# Surrogate-model predictions for materials that may not exist

Calculations on Fm-3m Al(110) on C2/c Nb2O5(111) with ML-r2SCAN+rVV10 with HSE06 band edges (remark: this method failed a lab check) yield an electron injection barrier of 0.24 eV.
Calculations on InF3 (10-14) with a WC (10-10) overlayer, coincidence cell 2 with ML-r2SCAN+rVV10 with HSE06 band edges (remark: this method failed a lab check) yield an electron injection barrier of 1.72 eV.
With ML-r2SCAN+rVV10 with HSE06 band edges, we obtain for Fm-3m LaMg3(100) on R-3m Ba3Nb2O8(0001) (remark: this method failed a lab check) an electron injection barrier of 0.65 eV.
Calculations on rhombohedral Al2O3 (01-12) with a RhTe (10-10) overlayer, coincidence cell 2 with ML-r2SCAN+rVV10 with HSE06 band edges (remark: this method failed a lab check) yield an electron injection barrier of 4.88 eV.